Surrogate-model predictions

At the surrogate HSE06 level, a vacant O site with Se at a site normally held by O as its nearest neighbour in β-Ga2O3 shows a neutral binding energy of 0.35 eV.
At the surrogate HSE06 level, B on Zr's site next to interstitial H in monoclinic ZrO2 shows a complex binding energy, B_Zr(-1) + H_i(+1) → B_Zr–H_i(0) of 1.31 eV.
According to estimated HSE06, a complex of silicon on the aluminum site and a tellurium atom occupying a nitrogen site in wurtzite AlN (P63mc) has a binding energy (positive if they attract) (Fermi level at the valence band's top) of -1.13 eV.
According to ML-predicted HSE06, Si on Hf's site next to interstitial C in HfZrO4 (Pc) (an ordered alloy) has a binding energy of the pair in charge state +2 of 2.54 eV.
According to estimated HSE06, the N_O-Si_i pair in α-quartz SiO2 has an energy lowering upon pairing, N_O(0) + Si_i(+2) → N_O–Si_i(+2) of 1.95 eV.
At the ML-estimated HSE06 level, the Al_C-Ti_Si pair in 4H-SiC shows an energy gain upon Al_C(+2) + Ti_Si(0) → Al_C–Ti_Si(+2) of 0.73 eV.
At the ML-predicted HSE06 level, B on N's site next to P on N's site in h-BN (P63/mmc) shows a fixed-charge binding energy (q = +1) of 1.59 eV.
At the surrogate HSE06 level, the Sc_Al-Si_O pair in alpha-Al2O3 shows a binding energy (attraction positive) for Sc_Al(0) + Si_O(0) → Sc_Al–Si_O(0) of 0.48 eV.